All results below come from a machine-learned surrogate that estimates what the named method would give; none is a calculation or measurement. Some random noise has been added.

For an interstitial H atom where amorphous B0.9Hf0.1O1.55 meets Si(001) (remark: an idealized interface; a learned potential made the glass), the interface segregation energy at the estimated r2SCAN level of theory is -0.5 eV.
For a system consisting of the dopant-decorated vacancy SnV in Ge after capturing an extra Co atom between lattice sites, the estimated HSE06 interstitial binding energy (relative to the existing neutral cluster and a distant neutral interstitial, positive if bound) is 2.9 eV.
If you need the interfacial work of separation for Re(0001) on YVO4(100) (zircon structure) with O at an areal density of 4.5 nm^-2 between them (remark: this method failed a lab check: a work of adhesion's change between two substrates), estimated r2SCAN+rVV10 gives 1.26 J/m2.
For a complex of a single Pd interstitial and a single Si vacancy at nearest-neighbour separation in HfSiO4 (I41/amd), we find the estimated HSE06 binding energy (drop in energy from two distant neutral defects to one neutral pair) to be 9.0 eV.
With the estimated r2SCAN functional, the solute segregation energy (energy with the dopant at its preferred interface site less that with it in the semiconductor) for an interstitial Ru atom at the interface that SiGe(110) forms with Hf5Sn3 (relaxed from COD 1523285) (remark: an idealized interface) works out to about -3.8 eV.
For a complex of substitutional Ru on the Si site and an extra C atom between lattice sites at nearest-neighbour separation in SiGe, ordered as zinc blende (the real alloy is random), we find the estimated HSE06 binding energy (neutral pair relative to its separate neutral parts, positive if bound) to be 1.8 eV.
For Cl on a host lattice site adjacent to the Nb_i defect in Si (Fd-3m), estimated HSE06 gives the neutral binding energy (referenced to the two isolated neutral defects, positive if pairing is favoured) as 2.14 eV.
